Estimates, from a fitted model

Columns: ML-estimated thermal conductivity [W/(m K)]; ML-estimated linear thermal expansion coefficient [10⁻⁶/K]
PH₅ (No. 194): 4.11, 35.9
Sn₃Cd₈Ge: 22.6, 21.9
InKCs₂F₆: 1.27, 26.9
YBa₆Br₉O₃: 0.70, 24.9
Pr₉Si₈S₂₄NCl₈: 0.91, 12.9
GdLi₃As₂: 3.00, 17.4
Mg₄Si₃Ge: 7.0, 14.2
CoH₂S₂O₈: 2.71, 15.6
CrGeO3: 8.3, 7.5
Gd2.98Sr0.02Fe5O12: 4.60, 8.1
KLu(CrSe4)2: 1.19, 16.9
La2MgCd6GeAs8: 1.14, 12.2
Cd₀.₃₈Hg₀.₆₂Te: 0.95, 4.7
BiK₉Se₆ (No. 140): 0.73, 30.7
K5SiAs3: 0.95, 30.4
SnS0.36Se0.64: 1.11, 15.5
Ti₄Lu₂Ba₆O₁₇: 1.82, 9.4
RbBr₀.₉₄F₀.₀₆: 1.75, 39.0
Hf₂La₂O₅Se₂ (No. 139): 3.17, 8.1
Cd₀.₉₅Mg₀.₀₅SnAs₂: 4.58, 5.0
NiTa₂S₆: 8.4, 12.9
Tm₃NbO₇: 1.04, 9.3
CsAsS2: 0.98, 31.4
phosphorus monoxide: 7.7, 28.4
rubidium tin tribromide: 0.426, 31.1
ClF5: 1.09, 44.0
BeSiAs2: 63, 5.3
Zn₂Sn₀.₄Si₀.₆: 9.4, 15.2
GeCBr₈: 0.76, 35.1
Bi₂Ca₃S₆: 1.16, 14.4
MgSiN₂Yb₀.₀₀₃₈Dy₀.₀₁₆₂O₀.₀₃: 16.5, 4.4
Rb₀.₉Cs₀.₁F: 1.20, 30.7